# Output of a DFT surrogate for known or invented materials

ML-r2SCAN+rVV10 run on glassy Si95N5 (2.195 g/cc) (remark: a learned potential made the glass) finished: formation energy per atom = 0.21 eV atom⁻¹